{"compound": "Y2S6O21", "space_group": "P-1", "method": "ML-r²SCAN", "cohesive energy [eV per atom]": 4.81}
{"compound": "LaP2O6F", "space_group": "P-1", "method": "ML-r²SCAN+rVV10", "cohesive energy [eV per atom]": 5.95}
{"compound": "Sc2Zr5B8C3", "space_group": "P3m1", "method": "ML-r²SCAN", "cohesive energy [eV per atom]": 7.02}
{"compound": "Ca4MgO3", "space_group": "I4/mcm", "method": "ML-r²SCAN", "cohesive energy [eV per atom]": 4.66}